amorphous silicon aluminum oxynitride (Al/(Si+Al) = 0.11, N/(N+O) = 0.06)
functional: ML-r²SCAN+rVV10
remark: a learned potential made the glass
density: 2.32 g/cm³

amorphous Mo13Se67Te20
functional: ML-r²SCAN+rVV10
remark: a learned potential made the glass
density: 4.79 g/cm³

amorphous Al0.85As0.15
functional: ML-r²SCAN+rVV10
remark: a learned potential made the glass
density: 3.54 g/cm³

amorphous As23Si11Te66
functional: ML-r²SCAN+rVV10
remark: a learned potential made the glass
density: 5.11 g/cm³

amorphous As0.1Sb0.33Se0.57
functional: ML-r²SCAN+rVV10
remark: a learned potential made the glass
density: 5.10 g/cm³

amorphous Ba27Se63Te10
functional: ML-r²SCAN+rVV10
remark: a learned potential made the glass
density: 5.04 g/cm³

amorphous Sn62Ga26Al12 oxide
functional: ML-r²SCAN+rVV10
remark: a learned potential made the glass
density: 6.02 g/cm³

amorphous Na0.44Sb0.25P0.17Te0.14
functional: ML-r²SCAN+rVV10
remark: a learned potential made the glass
density: 4.34 g/cm³